Neural-network predictions for real and hypothetical materials

[ML-r2SCAN+U] VU2O6 in Pmn21: B0 = 171 GPa
[ML-r2SCAN+rVV10 with HSE06 band edges] W2MoSe6 in P-6m2, Ta on W's site (remark: further charges may be stable): acceptor ionization energy (0/−1) = 0.11 eV
[ML-r2SCAN+rVV10] glassy Nb–Al–Hf–O (20.9 at.% Nb, 7.8 at.% Al, 2.5 at.% Hf and 68.8 at.% O) (remark: a learned potential made the glass): density (d) = 4.46 g/cm^3
[ML-r²SCAN] Zr2Cu/AlN (0001) stack: interfacial energy = 1.47 J/m2
[ML-r²SCAN] Sn4Bi3O in R-3m, (01-18) surface: specific surface energy = 0.23 J/m2
[ML-r²SCAN] GaAgSeS in I2_12_12_1: enthalpy of formation = -0.58 eV atom⁻¹
[ML-r²SCAN] Sn2Mg2AsN3 in C2 (remark: without LO-TO splitting): highest phonon wavenumber at q = 0 (without LO–TO splitting) = 584 cm⁻¹
[ML-r²SCAN] Al8W in I4/mmm, (211)-oriented surface: WF = 4.20 eV